formula  symmetry  method  width of the energy range where the principal components of Re ε differ in sign [eV]
HfCu₂Pt  P4/mmm  ML-r2SCAN  0.00
BaYCu₂Si₂  P4mm  ML-r2SCAN  0.00
SrMg₃Ir₂  C2/m  ML-r2SCAN  0.00
PrNiPbH₂  P6₃/mmc  ML-r2SCAN  0.00
Zn₄CrRe  P4/mmm  ML-r2SCAN  0.00
MgAg₂Zn₂  P-3m1  ML-r2SCAN  0.00
AuPtSb  C2/m  ML-r2SCAN  0.00
Zr4NiPd7Au9  R-3  ML-r2SCAN  0.00
Ca₁₄Zn₉Ge₁₂As₁₄Ir₁₉  R-3m  ML-r2SCAN  0.00
ScRh₅  C2/m  ML-r2SCAN  0.00
Y₂ZrNi₂  Immm  ML-r2SCAN  0.00
Sr2Ru3Fe  R-3m  ML-r2SCAN  0.00
Hg2W5Co4  Pbam  ML-r2SCAN  0.00
RuZnGa₆  C2/m  ML-r2SCAN  0.00
Ni₅Ga  Cmmm  ML-r2SCAN  0.00
MgYS  C2/m  ML-r2SCAN+rVV10  0.07